{"formula": "trigonal Sr2KO2N", "sg": "P-3m1", "xc": "ML-r2SCAN", "enthalpy of formation [eV per atom]": -1.7}
{"formula": "orthorhombic FeNd2NaO6", "sg": "Imm2", "case": "(310) facet, from the bulk band edges", "xc": "ML-HSE06", "remark": "4f levels left out", "ionization potential (IP) [eV]": 6.5}
{"formula": "tetragonal PtTiHf2", "sg": "P4/mmm", "case": "(103) facet", "xc": "ML-r2SCAN", "surface energy γ [J/m^2]": 1.9}
{"formula": "Ba0.5Ca0.5SnO3–sodium antimonate heterointerface grown on GdScO3(001)", "xc": "an ML model of a dielectric-dependent hybrid+SOC", "remark": "this method failed a lab check", "CBM of NaSbO3 relative to Ba0.5Ca0.5SnO3 [eV]": -1.3}
{"formula": "film of zirconium (0001) on Hf-terminated strontium hafnate (010) (orthorhombic perovskite structure)", "xc": "ML-r2SCAN+rVV10 with HSE06 band edges", "φBn [eV]": 1.5}
{"formula": "orthorhombic ZnSrSiO4", "sg": "Pnma", "case": "temperature: 300", "xc": "ML-r2SCAN", "r2SCAN-BTE orientationally averaged lattice thermal conductivity at room temperature in the isotopically pure limit [W/mK]": 4}
{"formula": "Mg2Ta2Be4N7", "sg": "P31", "xc": "ML-HSE06", "estimated bandgap [eV]": 0.7}
{"formula": "glassy Ge0.3As0.32Se0.38", "xc": "ML-r2SCAN+rVV10", "remark": "a learned potential made the glass", "mass density [g/cm^3]": 4.6}